Estimates for ideal, clean interfaces

crystal  theory  work of separation W<sub>sep</sub> [J m-2]
film of orthorhombic Ca<sub>2</sub>SnO<sub>4</sub>(010) on rhombohedral CaPtF<sub>6</sub>(01-12)  ML-estimated r2SCAN+rVV10  1.2